Estimates, from a fitted model

# ML-estimated direct gap [electronvolts]; ML-estimated tensile modulus [GPa]; ML-estimated thermal conductivity [W/m·K]; ML-estimated characteristic Debye temperature [K]; ML-estimated bulk modulus [GPa]
Tm(CuSe)3: 1.3, 72, 1.04, 240, 67
Sr2V6O17: 2.5, 90, 2.16, 410, 68
Zn2Sn2Sb3As0.95P0.05: 0.58, 66, 2.00, 240, 55
Hf0.83Ta0.5N0.17O1.5: 1.7, 280, 4.18, 400, 226
Zn3SbN: 0.76, 90, 3.28, 270, 84
Ga1.83La0.17O3: 5.1, 200, 4.17, 530, 186
SmFeSe3: 0.62, 77, 1.16, 230, 67
Zr0.9C0.1N1.33: 2.2, 210, 4.94, 490, 209
Rb2MoBr6: 1.2, 17, 0.71, 130, 13.7
SrTl4I6: 2.9, 21, 0.292, 100, 16.3
In0.96AgSn0.04O2: 2.9, 90, 4.84, 290, 130
I2_13 Cd3Te2Cl2: 3.1, 31, 0.56, 150, 29.9
SrSbO3: 3.1, 150, 2.10, 410, 133
P63/mmc (CH3NH3)3Bi2Br9: 3.1, 16, 0.83, 170, 13.5
Fd-3m W2O7Sm2: 1.0, 200, 3.64, 420, 172
GeS0.22Se0.78: 1.3, 48, 1.40, 230, 37.4